Surrogate-model predictions

formula & theory & remark & work of separation W_sep [J/m^2] \\
\hline
dititanium carbide (100)/SmSF(001) junction & ML-predicted r2SCAN+rVV10 & this method failed a lab check: work of separation & 1.93 \\
titanium nickel tin (100)/cuprous chromite (1-102) junction & ML-predicted r2SCAN+rVV10 & - & 1.47 \\
aluminum(100)/Zr5Si3(10-10) junction & ML-predicted r2SCAN+rVV10 & - & 3.49 \\
tantalum triselenide (001)/thorium dioxide (111) junction & ML-predicted r2SCAN+rVV10 & this method failed a lab check: work of separation & 0.54 \\
hafnium diboride (11-20)/terbium arsenide (100) junction & ML-predicted r2SCAN+rVV10 & - & 2.04 \\
LaRh2(100)/MgAs4(100) junction & ML-predicted r2SCAN+rVV10 & this method failed a lab check: work of separation & 2.56 \\
tin(100)/tantalum disilicide (0001) & ML-predicted r2SCAN+rVV10 & this method has passed no lab check, and failed one on pairs that react & 1.84 \\
aluminum(110)/tetragonal yttrium disilicide (103) junction & ML-predicted r2SCAN+rVV10 & - & 1.38 \\
hafnium triselenide (001)/NdRhO3(100) junction & ML-predicted r2SCAN+rVV10 & - & 0.64 \\
hafnium tritelluride (001)/CsAgO(110) junction & ML-predicted r2SCAN+rVV10 & this method failed a lab check: work of separation & 0.38 \\
chromium aluminum carbide (0001)/Ti6Ge5(110) junction & ML-predicted r2SCAN+rVV10 & - & 4.68 \\
Cmce CoGe2(110) on Pm-3m ZrIr3(110) & ML-predicted r2SCAN+rVV10 & - & 4.46 \\
Pm-3m FeRh(100) on R-3m AgInO2(01-12) & ML-predicted r2SCAN+rVV10 & this method failed a lab check: work of separation & 2.51 \\
P63/mmc Tc(10-11) on I4/mmm Ba2PbO4(001) & ML-predicted r2SCAN+rVV10 & this method failed a lab check: work of separation & 2.46 \\
P4/mmm CoPt(100) on Pnma PdGe(111) & ML-predicted r2SCAN+rVV10 & - & 3.47 \\
CoGa(111)/potassium lutetium sulfide (0001) junction & ML-predicted r2SCAN+rVV10 & this method failed a lab check: work of separation & 0.48 \\
PdCu3(110)/LuRh2(110) junction & ML-predicted r2SCAN+rVV10 & - & 4.11 \\
LaCu2(0001)/zirconium disilicide (021) junction & ML-predicted r2SCAN+rVV10 & - & 2.85 \\
beryllium(10-10)/YbIn(110) junction & ML-predicted r2SCAN+rVV10 & - & 2.3 \\
Sr2GeSe4(010)/magnesium tungstate (110) junction & ML-predicted r2SCAN+rVV10 & - & 0.68 \\
SrSn2As2(0001)/lanthanum monoselenide (100) junction & ML-predicted r2SCAN+rVV10 & - & 0.74 \\
BaMoO3(100)/InGaP2(100) [zincblende (110)] junction & ML-predicted r2SCAN+rVV10 & this method failed a lab check: work of separation & 1.08 \\
Pd(111) on V2C(110) (ζ-Fe2N structure) & ML-predicted r2SCAN+rVV10 & this method has passed no lab check, and failed one on pairs that react & 4.48 \\
4H SiC(10-10) on P-3m1 MgBe2N2(0001) & ML-predicted r2SCAN+rVV10 & - & 2.75 \\
cerium(001)/tungsten dioxide (100) & ML-predicted r2SCAN+rVV10 & this method has passed no lab check, and failed one on pairs that react & 2.7 \\
CoGa3(001)/Sc3InN(100) junction & ML-predicted r2SCAN+rVV10 & - & 2.96 \\
IrGe(011)/scandium disilicate (010) junction & ML-predicted r2SCAN+rVV10 & this method failed a lab check: work of separation & 1.01 \\
sodium bromide (100)/cubic gallium nitride (110) junction & ML-predicted r2SCAN+rVV10 & - & 0.39 \\
lead bromide (001)/MgB9N(0001) junction & ML-predicted r2SCAN+rVV10 & - & 0.63 \\
ditungsten carbide (101)/rhenium(10-10) junction & ML-predicted r2SCAN+rVV10 & - & 5.08 \\
BaNbO3(110)/bismuth oxyselenide (103) junction & ML-predicted r2SCAN+rVV10 & this method failed a lab check: work of separation & 1.73 \\
sodium(110)/LiGa(110) junction & ML-predicted r2SCAN+rVV10 & - & 0.83 \\